Estimated by a model fitted to DFT

crystal & functional & remark & work of separation [J/m²] \\
\hline
Zr$_3$Si (100) grown on tetragonal YSi$_2$ (001) & estimated r2SCAN+rVV10 & - & 3.3 \\
FeSe$_2$ (010) grown on CsBr (110) & estimated r2SCAN+rVV10 & - & 0.3 \\
CuAu$_3$ (111) grown on Ho (0001) & estimated r2SCAN+rVV10 & - & 3.3 \\
F-43m AlAs(110) on R-3m KHoS2(10-14) & estimated r2SCAN+rVV10 & - & 0.7 \\
YCuS$_2$ (001) grown on K$_2$PtS$_2$ (011) & estimated r2SCAN+rVV10 & - & 0.6 \\
TlBr (110) grown on AgBr (110) & estimated r2SCAN+rVV10 & - & 0.7 \\
Cu$_3$Au (111) in contact with Li$_3$PO$_4$ (010) & estimated r2SCAN+rVV10 & this method failed a lab check: a work of adhesion's change between two substrates & 0.5 \\
P63/mmc Tc(10-10) on P-4m2 AlInP2(112) [zincblende (110)] & estimated r2SCAN+rVV10 & this method failed a lab check: work of separation & 2.6 \\
TaN (10$\bar{1}$1) [P$\bar{6}$m2] grown on Ti$_2$InN (0001) & estimated r2SCAN+rVV10 & - & 4.5 \\
P4/mmm TaRu(110) on R-3m Sr2NI(11-20) & estimated r2SCAN+rVV10 & this method failed a lab check: work of separation & 1.7 \\
TbNiSb (100) grown on MgB$_4$ (101) & estimated r2SCAN+rVV10 & - & 2.2 \\
YIr$_2$ (100) grown on InTe (110) & estimated r2SCAN+rVV10 & - & 2 \\
Os (0001) in contact with C54-type TiSi$_2$ (111) & estimated r2SCAN+rVV10 & this method has passed no lab check, and failed one on pairs that react & 4.1 \\
Al (001) in contact with NbSi$_2$ (0001) & estimated r2SCAN+rVV10 & this method has passed no lab check, and failed one on pairs that react & 2.8 \\
P4/nmm LaOF(100) on F-43m CdS(110) & estimated r2SCAN+rVV10 & - & 1.2 \\
Cr$_2$AlC (0001) grown on Pd$_2$Si (11$\bar{2}$1) & estimated r2SCAN+rVV10 & - & 4.3 \\
YSe (100) grown on PtSb (10$\bar{1}$1) & estimated r2SCAN+rVV10 & - & 2 \\
Cm B4C(010) on Fm-3m RbF(100) & estimated r2SCAN+rVV10 & - & 0.3 \\
Zr (10$\bar{1}$0) grown on HoHg (110) & estimated r2SCAN+rVV10 & - & 2.7 \\
P6/mmm YCu5(0001) on F-43m BN(111)A & estimated r2SCAN+rVV10 & this method failed a lab check: work of separation & 2.8 \\
ScPt$_3$ (111) grown on CaPdF$_6$ (11$\bar{2}$0) & estimated r2SCAN+rVV10 & this method failed a lab check: work of separation & 2.6 \\
Pd$_7$Se$_4$ (110) grown on Ca$_4$Sb$_2$O (001) & estimated r2SCAN+rVV10 & this method failed a lab check: work of separation & 1.6 \\
ZnSe (110) grown on NdScO$_3$ (100) & estimated r2SCAN+rVV10 & - & 1.2 \\
Im-3m W(100) on Cmcm Y3Ge4(001) & estimated r2SCAN+rVV10 & - & 3.4 \\